Estimates, from a fitted model

Properties of MnAg4As2S6
ML-estimated high-frequency permittivity: 7.5

Properties of Ta2CoPb3O9
ML-estimated high-frequency permittivity: 5.7

Properties of La2MnCo0.5Ni0.5O6
ML-estimated high-frequency permittivity: 5.6